## monoclinic KH2PO4 (P21, monoclinic)
ML-r2SCAN meta-GGA results
highest longitudinal piezoelectric coefficient g: 100 mV m/N

## MgMo3O6 (R3, rhombohedral)
ML-r2SCAN+U and HSE06 results
highest longitudinal piezoelectric coefficient g: 26 mV m/N

## AuSiTeS (Cc, monoclinic)
ML-r2SCAN meta-GGA results
highest longitudinal piezoelectric coefficient g: 142 mV m/N

## RaGeP2 (I-42d, tetragonal)
ML-r2SCAN meta-GGA results
highest longitudinal piezoelectric coefficient g: 49 mV m/N

## HfRe2SnSeS (P1)
ML-r2SCAN meta-GGA results
highest longitudinal piezoelectric coefficient g: 31 mV m/N

## CdSrO2 (I-42d, tetragonal)
ML-r2SCAN meta-GGA results
highest longitudinal piezoelectric coefficient g: 237 mV m/N

## LaWBO6 (P21, monoclinic)
ML-r2SCAN meta-GGA results
highest longitudinal piezoelectric coefficient g: 100 mV m/N

## NaBi5Se8 (F-43m)
ML-r2SCAN+rVV10 and r2SCAN results
highest longitudinal piezoelectric coefficient g: 23 mV m/N